Learned estimates of DFT results for possibly hypothetical materials (not simulated directly).

## Ta0.7Al0.15Ba0.15Ox glass
ML-r2SCAN+rVV10 results
remark: a learned potential made the glass
Young's modulus: 82 GPa

## AgCaF6 (space group P-3m1)
ML-r2SCAN and HSE06 results
static dielectric constant: 9

## Rb2Na4Hg3Ge3Se12 (space group I-42m), neutral Hg vacancy, Hg-rich
ML-r2SCAN results
formation energy: 1.9 eV

## Y2MgNSe2F (space group P21/m), F vacancy
ML-DD-RSH-CAM results
remark: further charges may be stable
transition level above valence band (0/-1): 3.4 eV

## PdSn3/Ga2AsP(001) metal-semiconductor junction
ML-r2SCAN results
interface energy: 0.7 J/m²

## CoSi2(111) (fluorite type) covered by Ca(001)
ML-r2SCAN+rVV10 results
remark: this method failed a lab check
work of separation: 2.6 J/m²

## Se0.64In0.14Ga0.12Te0.1 glass
ML-r2SCAN+rVV10 results
remark: a learned potential made the glass
Young's modulus: 24 GPa

## Sr4SnTe5 (space group P2)
ML-r2SCAN+rVV10 results
hole mass: 0.7 m_e